Estimated by a model fitted to DFT

Formula & Case & Theory & Result \\
\hline
m-HfO2 & Sr_Hf-Cr_i complex & ML-predicted HSE06 & binding energy for all-neutral constituents 5.56 eV \\
4H-SiC & extra Co atom between lattice sites next to the In_C substitutional defect & ML-estimated HSE06 & binding energy of the pair in charge state -1 0.45 eV \\